Values estimated by a neural network:

[ML-hybrid DFT (HSE06)] BaMgVF6(100) slab (No. 15), from the bulk band edges: ionization potential = 4.08 eV